## Ca3Ir2Al2 [Pbcm]
ML-r2SCAN results
longitudinal sound velocity: 4.38 km/s